Estimated by a model fitted to DFT

Pm-3m UO3(100) on I-42d AgAlS2(101) was studied in surrogate r²SCAN+rVV10, where its work of separation per unit area equals 0.97 J/m2.